| Crystal | Space group | Functional | Predicted VBM–CBM gap [eV] |
|---|---|---|---|
| tantalum silver aluminum carbide Ta4Ag3Al4C2 | P4/nmm | ML-HSE06 | 0.00 |
| Br1 F3 K1 Sb1 | Cc | ML-HSE06 | 5.06 |
| hafnium tungsten oxide HfW2O8 | C2/m | ML-G0W0 with spin-orbit coupling | 5.63 |
| strontium manganese ruthenium oxide SrMnRuO5 | P21/c | ML-HSE06 | 1.49 |
| SnSiAs2 | P2/m | ML-HSE06 | 1.31 |
| barium copper chloride BaCuCl4 | Cmc21 | ML-HSE06 | 2.25 |
| Ca7SnN6 | Ibam | ML-GW (G₀W₀@r2SCAN) | 2.41 |
| CsRbCr2Pd2O8 | Imma | ML-HSE06 | 2.09 |